| Crystal | Space group | System | Method | Remark | Result |
|---|---|---|---|---|---|
| BaLaZnRuO$_{6}$ | P1, #1 | (100) surface plane | ML-r2SCAN | - | surface energy 1.15 J/m2 |
| hexagonal Ti(0001)/chalcopyrite AgAlTe$_{2}$(101) interface | - | - | ML-r²SCAN+rVV10 with HSE06 band edges | this method failed a lab check | electron barrier 0.91 eV |